These calculated values have been blurred a little, so none is exact

CaF2 [Fm-3m], Cd_Ca with a neighbouring V_Ca in charge state -2, fluorite-type by approximate HSE06 => migration barrier (in all three dimensions) 1.92 eV